Rough figures, taken from calculations and perturbed at random

[approximate HSE06] monoclinic HfO2 (P21/c), Nb substituting for Hf beside N replacing an O atom (remark: N_O–Nb_Hf(+6) may not be converged; N_O(+5) may not be converged): binding energy of the complex formed via N_O(+5) + Nb_Hf(+1) → N_O–Nb_Hf(+6) = -0.34 eV
[approximate HSE06] 4H-SiC, Al_Si-C_i complex: binding energy (positive if they attract) (Al_Si(0) + C_i(+2) + h⁺ → Al_Si–C_i(+3)) = 1.59 eV